- orthorhombic SrAl2Se4 (#66): ML-r2SCAN+rVV10 and r2SCAN C13 20 GPa
- monoclinic SnTa5Se8 (010) surface (#12): ML-r2SCAN isotropic part of the surface stress tensor (positive for tension) 0.3 N/m
- tetragonal Sr2PtAgN (#123): ML-r2SCAN universal elastic anisotropy index 1.8
- K2SnO3 (Pnma): ML-DD-r2SCANH E_g^dir − E_g (DD-r2SCANH) 0.01 eV
- Mg6Zn7CoPd2 (P-62m): ML-r2SCAN worst-axis resistivity scaling figure of merit ρ_0 × λ 19 ×10⁻¹⁶ Ω m²
- orthorhombic NbMnFe (#74): ML-r2SCAN imaginary dielectric function ε_2(633 nm) 33
- NiAuIn4 (P4/mmm): ML-r2SCAN unscreened Drude ħω_p 7.1 eV
- orthorhombic SnOS (#62): ML-r2SCAN+rVV10 net magnetization 0.00 Bohr magnetons per atom